cadmium tin phosphide (110) on hexagonal silicon nitride (10-10) was studied in ML-r2SCAN+rVV10 (remark: this method failed a lab check), where its interfacial work of separation equals 1.64 J/m2.
Within ML-r2SCAN+rVV10, a-(SnO$_2$)$_{0.48}$(HfO$_2$)$_{0.351}$(Ta$_2$O$_5$)$_{0.088}$(Sc$_2$O$_3$)$_{0.082}$ (remark: a learned potential made the glass) is found to have a Young's modulus of elasticity of 129 GPa.
Within ML-r2SCAN+rVV10, Cs2LiRuI6 (Pca21) is found to have an electron effective mass m* of 5.5 m0.
Se and Pd on each other's sites in Pd7RhSe2S6 (P-4) (charge: 0) was studied in ML-r2SCAN+rVV10, where its formation energy of a pair of neighbouring anti-site defects equals 2.65 eV.
Within ML-HSE06 with spin-orbit coupling where it matters, averaged at 300 K, over all directions, KNa2TlSn2BiAs3 (P1) is found to have an average effective mass of holes with the HSE06 hybrid functional of 0.46 m0.
monolayer MoTe2 on HfTe2 was studied in ML-r2SCAN+rVV10 with HSE06 band edges (remark: this method failed a lab check), where its electron injection barrier equals 1.10 eV.
TaNi$_3$(010) deposited on Ag$_2$BaS$_2$(0001) was studied in ML-r2SCAN+rVV10 with HSE06 band edges (remark: this method failed a lab check), where its electron injection barrier equals 0.11 eV.
a-(ZnO)$_{0.565}$(In$_2$O$_3$)$_{0.176}$(SnO$_2$)$_{0.259}$ was studied in ML-r2SCAN+rVV10 (remark: a learned potential made the glass), where its E$_{form}$ equals -1.68 eV/atom.
The (101) surface of MgZnSi (P4/nmm) was studied in ML-r2SCAN meta-GGA, where its surface energy per unit area equals 0.75 J/m2.
Within ML-r2SCAN+rVV10 with HSE06 band edges, S on Zn's site in Cd3ZnS4 (P-43m) (remark: further charges may be stable) is found to have a (+1/0) CTL above the VBM of 0.80 eV.
Within ML-r2SCAN meta-GGA, CoK$_2$CsO$_2$ (I4/mmm) is found to have a valence-band hole effective mass of 13.9 m0.
Within ML-r2SCAN+rVV10, a-(HfO$_2$)$_{0.78}$(La$_2$O$_3$)$_{0.159}$(Al$_2$O$_3$)$_{0.061}$ (remark: a learned potential made the glass) is found to have an E$_{form}$ of -3.72 eV/atom.